{"compound": "ScSeS", "space_group": "P1, No. 1", "method": "ML-r2SCAN+rVV10", "estimated least direct gap slope with log volume [eV]": 2.63}
{"compound": "LaTaC6O10", "space_group": "C2, No. 5", "method": "ML-r²SCAN", "estimated least direct gap slope with log volume [eV]": -0.63}
{"compound": "Mg4Si7O18", "space_group": "Cccm", "method": "ML-r²SCAN", "estimated least direct gap slope with log volume [eV]": -3.36}
{"compound": "ordered Ba0.2Ca0.8Te", "space_group": "I4/mmm, No. 139", "method": "ML-r2SCAN+rVV10", "estimated least direct gap slope with log volume [eV]": 2.36}
{"compound": "Na2ThMo3O12", "space_group": "C2/c, No. 15", "method": "ML-r²SCAN", "estimated least direct gap slope with log volume [eV]": 0.80}
{"compound": "ZrCr2O6", "space_group": "C2/m, No. 12", "method": "ML-r2SCAN+U", "estimated least direct gap slope with log volume [eV]": 0.19}
{"compound": "BaHfSi2O7", "space_group": "P2_1/c, No. 14", "method": "ML-r²SCAN", "estimated least direct gap slope with log volume [eV]": -5.45}
{"compound": "Cs3RbSnO4", "space_group": "P-1, No. 2", "method": "ML-r²SCAN", "estimated least direct gap slope with log volume [eV]": -3.83}